Estimated by a model fitted to DFT

| Crystal | Functional | Remark | Work of separation [J/m²] |
|---|---|---|---|
| hexagonal Cd(10-10)/tetragonal AgGaS2(103) | ML-r2SCAN+rVV10 | this method failed a lab check: work of separation | 0.9 |
| hexagonal Be(0001)/trigonal PtSe2(0001) | ML-r2SCAN+rVV10 | - | 0.5 |
| Cmcm Nb2B3(111) on Cmcm BaPd(010) | ML-r2SCAN+rVV10 | - | 1.76 |
| fcc Au(100)/L21 Co2FeAl(111) | ML-r2SCAN+rVV10 | - | 3.26 |
| bcc W(100)/tetragonal Hf2Si(001) | ML-r2SCAN+rVV10 | - | 6.03 |
| γ′-Cu3Al(001)/hexagonal Co(0001) | ML-r2SCAN+rVV10 | - | 3.78 |
| orthorhombic Zr3AlN(021)/hexagonal CdS(10-10) | ML-r2SCAN+rVV10 | this method failed a lab check: work of separation | 2 |
| Mg(0001) coating on N-terminated MoN(11−20) | ML-r2SCAN+rVV10 | this method has passed no lab check, and failed one on pairs that react | 1.84 |
| cubic InSb(100)/chalcopyrite-type CuPN2(101) | ML-r2SCAN+rVV10 | - | 1.63 |
| cubic Sc3InN(110)/cubic Mo3Ga(110) | ML-r2SCAN+rVV10 | - | 3.6 |
| cubic BaMoO3(110)/orthorhombic Sr2Ta2O7(010) | ML-r2SCAN+rVV10 | this method failed a lab check: work of separation | 1.1 |
| trigonal Sc2C(0001)/tetragonal BaMoO4(101) | ML-r2SCAN+rVV10 | this method failed a lab check: work of separation | 1.77 |
| cubic LaSb(100)/hexagonal CdS(10-10) | ML-r2SCAN+rVV10 | this method failed a lab check: work of separation | 0.76 |
| monoclinic ZrSe3(001)/trigonal Rb2PtC2(10-10) | ML-r2SCAN+rVV10 | - | 0.41 |
| MAX-phase V2GaC(0001)/tetragonal CuBSe2(110) | ML-r2SCAN+rVV10 | this method failed a lab check: work of separation | 2.77 |
| monoclinic Ga4GeO8(20-1)/cubic InSb(111)A | ML-r2SCAN+rVV10 | - | 0.63 |
| P63/mmc Sr(10-11) on P-3m1 CaCd2P2(10-11) | ML-r2SCAN+rVV10 | this method failed a lab check: work of separation | 1.48 |
| cubic BP(110)/antiperovskite Na3OCl(110) | ML-r2SCAN+rVV10 | - | 0.56 |
| orthorhombic Cu2SnTe3(010)/cubic Mo3Si(110) | ML-r2SCAN+rVV10 | - | 3.02 |
| anti-ThCr2Si2-type La2BiO2(101)/fcc Ag(100) | ML-r2SCAN+rVV10 | - | 1.21 |
| tetragonal Hf3Te2(001)/tetragonal Ba3TiS5(001) | ML-r2SCAN+rVV10 | this method failed a lab check: work of separation | 0.45 |
| cubic PdCu3(100)/1T-PtTe2(0001) | ML-r2SCAN+rVV10 | - | 1.57 |
| bcc W(100)/tetragonal Co2B(101) | ML-r2SCAN+rVV10 | - | 5.6 |
| tetragonal Ta5Si3(110)/orthorhombic YAlO3(100) | ML-r2SCAN+rVV10 | this method failed a lab check: work of separation | 2.1 |
| tetragonal Rb2HgO2(101)/rhombohedral RbErS2(10-11) | ML-r2SCAN+rVV10 | - | 0.67 |
| tetragonal FeNi(101)/tetragonal CuGaS2(101) | ML-r2SCAN+rVV10 | this method failed a lab check: work of separation | 1.95 |
| cubic HfRu(100)/cubic SrCl2(110) | ML-r2SCAN+rVV10 | this method failed a lab check: work of separation | 0.95 |
| orthorhombic TiSi(001)/orthorhombic Y4C5(010) | ML-r2SCAN+rVV10 | - | 3.87 |
| CsCl-type SmRh(111)/cubic TmAu(111) | ML-r2SCAN+rVV10 | - | 3.41 |
| cubic TiIr3(110)/tetragonal Ti2N(210) | ML-r2SCAN+rVV10 | - | 4.96 |
| Fm-3m Rh2P(111) on I4/mmm In(001) | ML-r2SCAN+rVV10 | - | 2.18 |
| monoclinic TiO(20-1)/L10 MnPt(001) | ML-r2SCAN+rVV10 | - | 2.94 |